{"formula": "I4/mcm Mo5Si3(110) on P63/mmc Ti2AlC(0001)", "xc": "ML-r2SCAN+rVV10", "remark": "this method failed a lab check", "work of separation [J/m²]": 4.6}
{"formula": "P4/mmm Ba2Nb5O9(001) on I41/amd GdVO4(110)", "xc": "ML-r2SCAN+rVV10", "remark": "this method failed a lab check", "work of separation [J/m²]": 1.1}